A fitted model's guesses for possibly hypothetical materials.

[an ML model of a dielectric-dependent hybrid with spin–orbit coupling] AgNbO3/Ba0.5Sr0.5GeO3 on PrScO3(001) (remark: this method failed a lab check): hole barrier from AgNbO3 into Ba0.5Sr0.5GeO3 = 0.4 eV
[an ML model of a dielectric-dependent hybrid with spin–orbit coupling] KTaxNb1−xO3 (x = 0.5)/BaTiO3, pseudomorphic on SrHf0.25Ti0.75O3(001) (remark: this method failed a lab check): hole barrier from KTa0.5Nb0.5O3 into BaTiO3 = -0.4 eV